Surrogate-model predictions

ML-predicted HSE06 run on monoclinic HfO2, Se_O-K_i complex (remark: shallow levels aren't counted) finished: energy of the +3/+1 transition above the valence band top = 1.67 eV
ML-HSE06 run on wurtzite AlN (P63mc), first-neighbour pair formed by Ni substituting for Al and one In atom in place of a host Al atom (remark: shallow levels aren't counted) finished: ε(0/-1) above the valence band maximum = 1.47 eV